Estimated by a model fitted to DFT

Task: estimate the surrogate HSE06 result for the B_Zr-Y_Zr pair in monoclinic ZrO2.
Answer: charge-conserving binding energy for B_Zr(+1) + Y_Zr(-1) → B_Zr–Y_Zr(0) 1.37 eV

Q: What does estimated HSE06 give for an interstitial Mn atom in the first coordination shell of Pd occupying one Si site in silicon?
A: The binding energy, neutral complex from neutral partners is 1.56 eV.

Task: estimate the ML-estimated HSE06 result for B on Ti's site next to F on O's site in rutile TiO2 (space group P42/mnm).
Answer: binding energy (attraction positive) for B_Ti(+1) + F_O(+1) → B_Ti–F_O(+2) 0.33 eV

Task: estimate the ML-predicted HSE06 result for Ag on Al's site next to F on O's site in alpha-Al2O3 (space group R-3c).
Answer: energy released by the reaction Ag_Al(-2) + F_O(-1) → Ag_Al–F_O(-3) 0.91 eV